At the ML-DFT-HSE06 level, Na2UThSe4 in P4/mmm shows a predicted bandgap energy of 0.00 eV.